Values estimated by a neural network for materials that may not exist.

[ML-HSE06] rhombohedral KLi₆PaO₆ in R-3m: estimated VBM–CBM gap = 5.42 eV
[ML-HSE06] tetragonal Ga₂CuO₄ in I4/mmm: estimated VBM–CBM gap = 2.78 eV
[ML-r²SCAN] amorphous Si₃₄.₃Al₃.₈O₃₇.₁N₂₄.₈ (remark: a learned potential made the glass): formation energy = -2.08 eV/atom
[ML-r²SCAN] orthorhombic Ba₆Sr₃C₄Se₂O₂₁ in Pmc2₁: E_form = -2.47 eV/atom
[ML-r²SCAN] orthorhombic PdIrO₃ (010) surface in Cmcm: surface energy γ = 1.33 J m⁻²
[ML-r²SCAN] Ir in Fm-3m, dilute Nb solute: heat of solution ΔH_sol from the pure element = -2.17 eV
[an ML model of the study of adsorption in HSE06 (starting from r²SCAN+rVV10's structures)] Mg3Cu4Ni4 in Immm, (121) surface: E_ads of CO (HSE06) = -1.92 eV
[ML-r²SCAN+rVV10 with HSE06 band edges] Fm-3m RbF(100) on I41/amd YPO4(110), fit 2: valence band offset (RbF relative to YPO₄) = -1.09 eV